Estimates for ideal, clean interfaces

ML-predicted r2SCAN+rVV10 gives Pm-3m YZn(110) on an I-42d CuGaS2(101) substrate (remark: this method failed a lab check: work of separation) a work of separation of 2 J/m².
ML-predicted r2SCAN+rVV10 predicts that a Pb(111) coating on ζ-Fe2N-type V2C(111) (remark: this method has passed no lab check, and failed one on pairs that react) has a work of separation of 2.1 J/m².
ML-predicted r2SCAN+rVV10 gives I4_1/amd Sn(100) on a C2/m As2Te3(201) substrate (remark: this method failed a lab check: work of separation) a work of separation of 0.4 J/m².
ML-predicted r2SCAN+rVV10 gives I-4m2 KGa3(112) on an I4/mmm K2UO4(001) substrate a work of separation of 0.5 J/m².
ML-predicted r2SCAN+rVV10 gives P6/mmm SrPd5(0001) on a P6_3/mmc Sc2O2S(0001) substrate (remark: this method failed a lab check: work of separation) a work of separation of 1.1 J/m².
ML-predicted r2SCAN+rVV10 gives P6/mmm SrAg5(10-10) on a P4/nmm BaHI(001) substrate (remark: this method failed a lab check: work of separation) a work of separation of 0.4 J/m².
ML-predicted r2SCAN+rVV10 gives R-3m PtTe(0001) on a P6_3/mmc InGaO3(0001) substrate (remark: this method failed a lab check: work of separation) a work of separation of 0.4 J/m².
ML-predicted r2SCAN+rVV10 gives P6_3/mmc Zn(0001) on a R-3m NaTmS2(10-14) substrate (remark: this method failed a lab check: work of separation) a work of separation of 0.8 J/m².
ML-predicted r2SCAN+rVV10 gives Cmcm YGe(111) on Fm-3m LuS(100) a work of separation of 1.1 J/m².
ML-predicted r2SCAN+rVV10 predicts that P-31m InSiTe3(0001) on Fm-3m Tl2PtCl6(111) has a work of separation of 0.3 J/m².
ML-predicted r2SCAN+rVV10 gives P-3m1 Mg3Sb2(10-11) on Fm-3m SrS(100) a work of separation of 0.7 J/m².
ML-predicted r2SCAN+rVV10 gives P4/mmm CuAu(110) on Fddd RuGa2(001) (remark: this method failed a lab check: work of separation) a work of separation of 2.9 J/m².
ML-predicted r2SCAN+rVV10 gives Cmcm Pd3S(110) on a Fm-3m ErSb(100) substrate a work of separation of 2.2 J/m².
ML-predicted r2SCAN+rVV10 predicts that Pnma CoB(001) on an Immm LiC(101) substrate (remark: this method failed a lab check: work of separation) has a work of separation of 1.3 J/m².
ML-predicted r2SCAN+rVV10 gives Fm-3m Cu(100) on a P2_1/m Pt6Si5(001) substrate a work of separation of 3.2 J/m².
ML-predicted r2SCAN+rVV10 gives Pbam Y4C5(110) on a Fm-3m Pd(100) substrate a work of separation of 3.4 J/m².
ML-predicted r2SCAN+rVV10 gives Fm-3m Cu(100) on P-3m1 HfTe2(0001) a work of separation of 1.1 J/m².
ML-predicted r2SCAN+rVV10 predicts that Pm-3m HoMg(100) on a P6_3/mcm Zr5Si3(10-10) substrate has a work of separation of 2.8 J/m².
ML-predicted r2SCAN+rVV10 gives Fm-3m ScSb(100) on a P4/mbm Mo3B2(201) substrate a work of separation of 2.2 J/m².
ML-predicted r2SCAN+rVV10 predicts that I4/mmm WSi2(001) on Pm-3m ScAl3(100) has a work of separation of 2.8 J/m².
ML-predicted r2SCAN+rVV10 gives P6_3/mcm Ti5Si3(10-10) on a Fd-3m C(100) substrate (remark: this method failed a lab check: work of separation) a work of separation of 4.8 J/m².
ML-predicted r2SCAN+rVV10 predicts that P6_3/mmc Pm(0001) on a P4_2/mnm CrO2(110) substrate has a work of separation of 3.8 J/m².
ML-predicted r2SCAN+rVV10 predicts that P-3m1 PtSe2(0001) on a Pm-3n V3Si(111) substrate has a work of separation of 2.8 J/m².
ML-predicted r2SCAN+rVV10 predicts that Pm-3m SrTl(100) on Pm-3m Pd3Sn(111) has a work of separation of 2 J/m².